ML-r²SCAN gives MnMg3Se4 (P2/c, #13) (remark: without LO-TO splitting) a highest optical phonon frequency at Γ of 280 cm-1. ML-HSE gives Bi2Sb6As3P9O48 (P3m1, #156) an estimated band-gap energy of 3.71 eV. ML-r2SCAN with HSE06 band edges predicts that zinc substituting for scandium in scandium niobate (ScNbO4) (P2/c, #13) (remark: further charges may be stable) has an E(0/-1) - E_VBM of 1.06 eV. ML-r2SCAN+rVV10 with HSE06 band edges predicts that C2/m BiS2(10-1) on Cmc21 K2Se3(110) has a valence band offset of BiS2 with respect to K2Se3 of -0.23 eV. ML-HSE06 + SOC predicts that Al0.0625Ga0.9375As0.5625Sb0.4375/In0.5Al0.3125Ga0.1875As0.8125P0.1875, (110) orientation, at the in-plane lattice constant of In0.5625Ga0.4375As (remark: this method failed a lab check) has a conduction band offset of In0.5Al0.3125Ga0.1875As0.8125P0.1875 with respect to Al0.0625Ga0.9375As0.5625Sb0.4375 of -0.09 eV. ML-rev-vdW-DF2 gives Mo2Ba3O9 (R-3c, #167) a formation energy from the elements of -2.69 eV/atom. ML-r2SCAN+rVV10 predicts that the NaCl(100) (Fm-3m)/BaTe2(100) (I4/mcm) interface (remark: this method failed a lab check) has a W_sep of 0.28 J/m^2. ML-r2SCAN+rVV10 gives the (101) surface plane of CuZnO2 (I-42d, #122) an ionisation energy of 5.46 eV. ML-r²SCAN predicts that a Hf2Si/In2AsP(001) stack has an interfacial energy of 0.23 J/m^2. ML-r²SCAN predicts that Ta3Sn on Ge(111) has an interfacial energy of 0.68 J/m^2. ML-HSE predicts that InNi2PbO6 (R3, #146) has an estimated band-gap energy of 0.07 eV. ML-r2SCAN+rVV10 with HSE06 band edges predicts that K(110) on BN(0001) (layered boron nitride structure) has a Schottky barrier Φ_n of 1.13 eV. ML-r²SCAN gives SnMgK2 (P63/mmc, #194) an ε_∞ of 10.9. ML-r2SCAN with HSE06 band edges predicts that cobalt substituting for magnesium in MgSr2BaSi2O8 (P-3m1, #164) (remark: further charges may be stable) has an E(0/-1) - E_VBM of 4.85 eV. ML-r2SCAN+rVV10 predicts that amorphous Ga2O3–K2O (74 mol% Ga2O3, 26 mol% K2O) (remark: a learned potential made the glass) has a gravimetric density of 4.28 g/cc. ML-GGA-PBEsol gives V3GeCN (P-3m1, #164) a bulk modulus K of 231 GPa. ML-r²SCAN gives the (001) surface plane of Ac2SiSe (I41/amd, #141) a work function φ of 3.13 eV. ML-r2SCAN with HSE06's shift gives amorphous Ge52In48 oxide (remark: a learned potential made the glass; this method failed a lab check) an estimated optical band gap (Tauc) of 2.87 eV. ML-r²SCAN predicts that a dilute Sn solute in Ti (P6/mmm) has a solution energy relative to the elemental solute of -1.07 eV. ML-HSE predicts that ZnScInSe4 (P21/m) has an estimated band-gap energy of 1.66 eV. ML-r2SCAN+rVV10 with HSE06 band edges gives an Ir(111) (Fm-3m) contact to ZnTe(110) (F-43m) (remark: this method failed a lab check) a Schottky barrier Φ_n of 0.85 eV. ML-r2SCAN on a learned potential's paths predicts that copper vacancy hopping in TaZrCuSe4 (Imma, #74) (path: the easiest) has a migration energy ΔE_m of 0.75 eV. ML-r2SCAN+U gives a neutral oxygen vacancy in V3PdO8 (Iba2, #45) (O-rich chemical potentials) a formation energy of 2.16 eV. ML-r2SCAN+rVV10 gives amorphous ZnO–In2O3–MgO–WO3 (74.3 mol% ZnO, 9.3 mol% In2O3, 14.2 mol% MgO, 2.2 mol% WO3) (remark: a learned potential made the glass) a gravimetric density of 5.64 g/cc.